Compound & Symmetry & Functional & Remark & Result \\
\hline
RuAl(110) bonded to TaN(10−10) (tungsten carbide structure) & - & ML-r2SCAN+rVV10 & this method failed a lab check & contact angle 87 degrees \\
LiCeBrCl4 & P31c & ML-r2SCAN+rVV10 shifted to the HSE06 gap & - & efficiency of an ideal solar cell 0.5 μm thick by direct absorption 13.9 % \\